ML-r2SCAN+rVV10 and r2SCAN gives NaGeS₂ [P-1] a binding energy of the electron polaron of 60 meV.
ML-r2SCAN+U gives FePdBaF₇ [P2₁/c] an energy width of the spin-wave spectrum of 18.4 meV.
ML-r²SCAN predicts that RhSc₂Ge [Cmcm] has a magnetic moment of 0.000 Bohr magnetons per atom.
ML-r2SCAN+U gives Mo₅FrO₁₁F₇ [Pc] a hole effective mass along the c axis of 2.48 m_e.
ML-r2SCAN+rVV10 predicts that FeBa₂SbC₅ [Pnma] has a phonon free energy at 100 K of 72.5 meV per atom.
ML-r²SCAN predicts that Zn2MgIn3 [Fmmm] has an interband part of Im ε(ω) at a photon energy of 1.25 eV of 50.4.
ML-HSE06 + SOC predicts that the Al₀.₆₂₅Ga₀.₃₇₅As₀.₃₇₅P₀.₆₂₅–Al₀.₆₈₇₅In₀.₃₁₂₅P heterointerface, strained to GaSb (001) has a predicted band gap E_g of Al₀.₆₂₅Ga₀.₃₇₅As₀.₃₇₅P₀.₆₂₅ of 0.64 eV.
ML-r²SCAN gives Er3NiCu2Al3 [P-3m1] a −ε_1/ε_2 at 633 nm of 0.10.
ML-r²SCAN gives SrGe₄As₆O₂₄ [R-3] (temperature: 300 K) a v_median of heat-carrying phonons of 2.43 km/s.
ML-r2SCAN with HSE06 band edges predicts that a Ni₃Si/GaAs(110) Schottky contact (remark: this method failed a lab check) has a Φ_Bp of 0.65 eV.
ML-r²SCAN gives Zn₆ScHf₅ [Cmmm] a ρ_0λ along the best axis of 22.6 ×10⁻¹⁶ Ω m².
ML-r²SCAN predicts that Sr₃B₂N₄ [Pnnm] has an elastic tensor component C44 of 30.2 GPa.
ML-r²SCAN predicts that GaPt₆Ba₂Ge [R-3m] has a Young's modulus of 78 GPa.
ML-r²SCAN gives Hf20Zn5Ru6Rh4 [R3m] a T_lum (film thickness 10 nm) of 21.0 %.
ML-r²SCAN predicts that TiPaMg₆Y₂Rb₂Se₁₄ [Pm] has a B/G of 1.83.
ML-HSE06 predicts that Bi₂Sr₂Na₂Ba₂SeS [Cm] has a real part of the refractive index of 2.67.